ML estimates.

V2Cr2Ga6Rh5 (Cmmm)
functional: ML-r2SCAN
root mean square (RMS) electron velocity on the Fermi surface: 3.4 ×10⁵ m/s

La14AlBi (P4/mmm)
functional: ML-r2SCAN
average imaginary part of the interband relative permittivity (800–2500 nm): 63

LaCuSi<sub>11</sub> (C2/m, monoclinic)
functional: ML-r2SCAN
lowest plasmon energy ħω_pl: 16 eV

Sn<sub>3</sub>PbSe<sub>4</sub> (Pm, monoclinic), at T = 300 K
functional: ML-r2SCAN+rVV10
polycrystalline lattice thermal conductivity (100 nm grain size): 1.0 W/(m·K)

TcCu12 (Im-3)
functional: ML-r2SCAN
Pugh's ratio B/G: 3.0

Tb<sub>2</sub>ReC<sub>2</sub> (Pnma, orthorhombic)
functional: ML-r2SCAN
Pugh's ratio B/G: 1.7

LaMn<sub>3</sub>In<sub>2</sub> (Pmc2<sub>1</sub>, orthorhombic)
functional: ML-r2SCAN
spin polarization of the density of states at the Fermi level: -5 %

ZrTaFeRh (P4/mmm)
functional: ML-r2SCAN
absorptance averaged over the solar spectrum in the opaque limit: 40 %

K<sub>2</sub>PbBr<sub>4</sub> (I-4, tetragonal)
functional: ML-r2SCAN + SOC
electronic band gap at the r2SCAN+SOC level: 2.9 eV

CaLaBi (P4/nmm, tetragonal)
functional: ML-r2SCAN
Pugh's ratio B/G: 1.5

H<sub>2</sub>Ca<sub>4</sub>O<sub>7</sub> (P-1, triclinic), (01-1) surface
functional: ML-r2SCAN
E − E<sub>VBM</sub> of occupied surface states: 0.25 eV

YMgP<sub>6</sub> (P4/mmm, tetragonal)
functional: ML-r2SCAN
lowest plasmon energy ħω_pl: 18 eV

SiGe(110)/Nb<sub>3</sub>Te interface
functional: ML-r2SCAN with HSE06 band edges
remark: this method failed a lab check
Φ<sub>Bp</sub>: 0.4 eV

La<sub>6</sub>VNi<sub>6</sub>Ag<sub>9</sub> (Pmn2<sub>1</sub>, orthorhombic)
functional: ML-r2SCAN
reflectivity (450 nm): 52 %

BiLiVO<sub>5</sub> (P-1, triclinic)
functional: ML-r2SCAN+U
Young's modulus E: 76 GPa

ZnTi<sub>2</sub>N<sub>3</sub> (Immm, orthorhombic)
functional: ML-r2SCAN
reflectance trough wavelength: 591 nm